Calculated results with some random noise added

monoclinic hafnium dioxide [P2_1/c], Hf-site Ca paired with a vacancy on the O sublattice by approximate HSE06 hybrid DFT => binding energy (positive if they attract) (Ca_Hf(-2) + v_O(+1) → Ca_Hf–v_O(-1)) 0.83 eV
monoclinic ZrO2 [P21/c], Sr on Zr's site next to Y on Zr's site by approximate HSE06 hybrid DFT (remark: the host may rearrange around Sr_Zr–Y_Zr(0); the host may rearrange around Sr_Zr(0)) => binding energy (positive if they attract) (Sr_Zr(0) + Y_Zr(0) → Sr_Zr–Y_Zr(0)) 1.33 eV
4H-carborundum [P6_3mc], Si-site Ge paired with Si-site Ti by approximate HSE06 hybrid DFT => binding energy (positive if they attract) (Ge_Si(0) + Ti_Si(-1) → Ge_Si–Ti_Si(-1)) 0.38 eV
wurtzite GaN [P63mc], C on N's site next to O on N's site by approximate HSE06 hybrid DFT => binding energy (positive if they attract) (C_N(-1) + O_N(+1) → C_N–O_N(0)) 0.54 eV
diamond cubic Si [Fd-3m], C on Si's site next to C on Si's site by approximate HSE06 hybrid DFT => binding energy (positive if they attract) (between neutral defects) -1.44 eV